Surrogate-model predictions

surrogate r²SCAN+rVV10 predicts that TiSi2(111) [Fddd] on an orthorhombic BaCl2(100) substrate (remark: this method failed a lab check: work of separation) has a work of interfacial separation of 0.33 J m-2.
surrogate r²SCAN+rVV10 predicts that cubic SrTl(110) on a tetragonal WSi2(001) substrate has a work of interfacial separation of 2.05 J m-2.
surrogate r²SCAN+rVV10 predicts that hexagonal TaB2(10-11) on a monoclinic CaGa4O7(20-1) substrate (remark: this method failed a lab check: work of separation) has a work of interfacial separation of 1.25 J m-2.
surrogate r²SCAN+rVV10 predicts that body-centered cubic K(100) on a hexagonal Ru(0001) substrate has a work of interfacial separation of 1.27 J m-2.
surrogate r²SCAN+rVV10 gives P-Ti3AlC(100) on a cubic Ir3Ge7(110) substrate a work of interfacial separation of 2.91 J m-2.
surrogate r²SCAN+rVV10 predicts that P-Ti3AlC(111) on a trigonal SrMg2As2(0001) substrate (remark: this method failed a lab check: work of separation) has a work of interfacial separation of 1.52 J m-2.
surrogate r²SCAN+rVV10 predicts that R-3c Ti2O3(11-20) on P63/mmc Pm(0001) has a work of interfacial separation of 2.3 J m-2.
surrogate r²SCAN+rVV10 gives cubic VN(100) on a D0a Cu3Al(001) substrate a work of interfacial separation of 1.6 J m-2.
surrogate r²SCAN+rVV10 gives Pm-3m HfIr3(100) on Fd-3m Si(100) (remark: this method failed a lab check: work of separation) a work of interfacial separation of 5.98 J m-2.
surrogate r²SCAN+rVV10 gives hexagonal Ru7B3(10-10) on a rhombohedral RbSmO2(10-14) substrate (remark: this method failed a lab check: work of separation) a work of interfacial separation of 1.71 J m-2.
surrogate r²SCAN+rVV10 gives P63/mmc Sc2O2S(0001) on R-3 CaSnO3(01-12) a work of interfacial separation of 1.32 J m-2.
surrogate r²SCAN+rVV10 gives face-centered cubic Rh(111) on a trigonal Ti3O(10-10) substrate a work of interfacial separation of 5.02 J m-2.
surrogate r²SCAN+rVV10 predicts that rhombohedral Bi(0001) on a tetragonal MnIr(112) substrate has a work of interfacial separation of 1.96 J m-2.
surrogate r²SCAN+rVV10 gives rock-salt NiO(100) on a tetragonal CdSnAs2(110) substrate a work of interfacial separation of 0.68 J m-2.
surrogate r²SCAN+rVV10 predicts that P4/mmm TiAlN2(001) [rock salt (100)] on P63/mmc V2GaC(0001) has a work of interfacial separation of 3.45 J m-2.
surrogate r²SCAN+rVV10 gives orthorhombic CaSc2O4(100) on a chalcopyrite CuInTe2(103) substrate a work of interfacial separation of 0.89 J m-2.